amorphous Pb50Hf50 oxide
functional: ML-r²SCAN+rVV10
remark: a learned potential made the glass
Young's modulus: 61 GPa

amorphous Si32Ga5Ag50As13
functional: ML-r²SCAN+rVV10
remark: a learned potential made the glass
Young's modulus: 60 GPa